| Compound | Space group | Case | Method | Remark | E_vac − E_VBM [eV] |
|---|---|---|---|---|---|
| BaILaO2(1 0 -1) surface | P2_1/m, monoclinic | from the bulk band edges | ML-r²SCAN+rVV10 | - | 5.20 |
| CaCoF7Hg(1 1 1) surface | P2/c, monoclinic | from the bulk band edges | ML-r2SCAN | - | 8.33 |
| Ca3LaO9Ru2(10-10) surface | P6_3/mmc, hexagonal | from the bulk band edges | ML-HSE06 | - | 4.45 |
| SrNi2S3 | P41212 | (100) surface, from the bulk band edges | ML-HSE06 | - | 5.59 |
| HgS4Sc2(1 0 0) surface | I-4, tetragonal | from the bulk band edges | ML-HSE06 | - | 7.21 |
| AlF31Mg7OZn8(1 0 0) surface | Cm, monoclinic | from the bulk band edges | ML-r²SCAN+rVV10 | - | 7.73 |
| ErGeRbS4(0 0 1) surface | P2_12_12_1, orthorhombic | from the bulk band edges | ML-HSE06 | 4f levels left out | 4.52 |
| O16P4S2Sr(1 0 0) surface | P2_1/c, monoclinic | from the bulk band edges | ML-r²SCAN+U | - | 8.87 |
| Ce2Tl2Fe2Te4Se3 | P2221 | (110) surface, from the bulk band edges | ML-HSE06 | - | 5.17 |
| BrDyI3In(0 1 0) surface | P2_1/c, monoclinic | from the bulk band edges | ML-r²SCAN+rVV10 | 4f levels left out | 5.83 |
| La2O7Pb4(0 0 1) surface | P-1, triclinic | from the bulk band edges | ML-HSE06 | - | 5.14 |
| cadmium(II) sulfide(1 1 0) surface | F-43m, cubic | from the bulk band edges | ML-r2SCAN | - | 6.29 |
| GeO5Se2(1 1 0) surface | C2/c, monoclinic | from the bulk band edges | ML-HSE06 | - | 7.10 |
| C3O16Ta4Zn(10-13) surface | P3, trigonal | from the bulk band edges | ML-r2SCAN | - | 7.80 |
| AuInTe4Zn2(0 0 1) surface | I-4, tetragonal | from the bulk band edges | ML-r2SCAN | - | 4.88 |
| Cu6La4MnS10(0 1 0) surface | P-1, triclinic | from the bulk band edges | ML-HSE06 | - | 5.50 |
| HgSiCl6·4H2O(1 1 1) surface | P2_1/c, monoclinic | from the bulk band edges | ML-HSE06 | - | 8.04 |
| MgPtF6 | R-3 | (11-26) surface, from the bulk band edges | ML-r2SCAN | - | 9.30 |
| chalcopyrite MgSb2Si(1 1 0) surface | - | from the bulk band edges | ML-HSE06 | - | 5.04 |
| Ba3Ga3N5 | C2/c | (100) surface, from the bulk band edges | ML-r2SCAN | - | 2.05 |
| CuF4Sn(0 0 1) surface | P-1, triclinic | from the bulk band edges | ML-r2SCAN | - | 5.89 |
| Bi2OSe2(0001) surface | R-3m, rhombohedral | from the bulk band edges | ML-HSE06 | - | 5.83 |
| Ac3O6Y(0 1 1) surface | P2_1/c, monoclinic | from the bulk band edges | ML-r2SCAN | - | 4.29 |
| MgSb2Sn(1 1 6) surface | I-42d, tetragonal | from the bulk band edges | ML-r²SCAN+rVV10 | - | 4.85 |